Surrogate-model predictions

formula  space group  case  theory  remark  result
monoclinic HfO$_{2}$  -  defect pair of a P-for-O substitution and a Sr-for-Hf substitution  ML-predicted hybrid DFT (HSE06)  shallow levels aren't counted  trap level E$_{t}$ − E$_{v}$ (+/3+) 2.49 eV
4H-SiC  P6$_{3}$mc, No. 186  defect pair of a B-for-C substitution and a Se-for-Si substitution  surrogate hybrid DFT (HSE06)  shallow levels aren't counted  acceptor ionization energy (-/0) 2.79 eV